Machine-learning estimates, not calculations

Within estimated r2SCAN+rVV10, a film of Pnma Ir3Si4(100) on R-3m RbTbS2(10-14) (remark: this method failed a lab check: work of separation) is found to have an interface separation energy of 1.05 J/m2. a film of P63/mmc TiSe(10-10) on I4/mmm Ba2HfS4(001) was studied in estimated r2SCAN+rVV10 (remark: this method failed a lab check: work of separation), where its interface separation energy equals 0.78 J/m2.